Neural-network predictions for materials that may not exist (not first-principles results)

Compound, Method, Remark, Result
melt-quenched amorphous Al19.9La10Te8.4O61.7, ML-r²SCAN, a learned potential made the glass, estimated electronic gap counting tail states 3.32 eV
melt-quenched amorphous Si26.6Sr12.9Mg2.1O39.2N19.3, ML-r²SCAN, a learned potential made the glass, estimated electronic gap counting tail states 3.31 eV
"melt-quenched amorphous gallium-arsenic-tellurium-selenium (36 at.% Ga, 45 at.% As, 8 at.% Te and 11 at.% Se)", ML-r²SCAN+D3, a learned potential made the glass, estimated gap without tail states 1.56 eV
"melt-quenched amorphous gallium-germanium-arsenic-tellurium (19 at.% Ga, 13 at.% Ge, 32 at.% As and 36 at.% Te)", ML-HSE06, a learned potential made the glass, estimated gap without tail states 1.54 eV
amorphous Ta36Si34Y22Ti8 oxynitride with 31% N, ML-HSE06, a learned potential made the glass, estimated electronic gap counting tail states 3.47 eV
melt-quenched amorphous Al23.4Ta10.6Si1.4O64.5, ML-r²SCAN, a learned potential made the glass, estimated electronic gap counting tail states 3.88 eV
"melt-quenched amorphous germanium-tellurium-selenium (33 at.% Ge, 50 at.% Te and 17 at.% Se)", ML-r²SCAN+D3, a learned potential made the glass, estimated gap without tail states 1.02 eV
amorphous Sb10S75Te15, ML-HSE06, a learned potential made the glass, estimated gap without tail states 1.89 eV
"melt-quenched amorphous germanium-silicon-tellurium-sulfur (12 at.% Ge, 19 at.% Si, 51 at.% Te and 18 at.% S)", ML-HSE06, a learned potential made the glass, estimated gap without tail states 1.73 eV
amorphous Ge21Sc7Se72, ML-HSE06, a learned potential made the glass, estimated gap without tail states 2.38 eV
"melt-quenched amorphous germanium-silicon-antimony-selenium (38 at.% Ge, 13 at.% Si, 35 at.% Sb and 14 at.% Se)", ML-HSE06, a learned potential made the glass, estimated gap without tail states 1.38 eV
"melt-quenched amorphous silicon-phosphorus-selenium-sulfur (33 at.% Si, 20 at.% P, 37 at.% Se and 10 at.% S)", ML-HSE06, a learned potential made the glass, estimated gap without tail states 2.64 eV
"melt-quenched amorphous germanium-arsenic-tellurium (29 at.% Ge, 6 at.% As and 65 at.% Te)", ML-r²SCAN+D3, a learned potential made the glass, estimated gap without tail states 0.92 eV
amorphous Si66Al22Y12 oxynitride with 22% N, ML-HSE06, a learned potential made the glass, estimated electronic gap counting tail states 4.75 eV
melt-quenched amorphous Y25.6Al17.1O44.2N13.2, ML-HSE06, a learned potential made the glass, estimated electronic gap counting tail states 3.83 eV
melt-quenched amorphous Si16.2Ti11.4Sc6.9O65.5, ML-r²SCAN, a learned potential made the glass, estimated electronic gap counting tail states 3.22 eV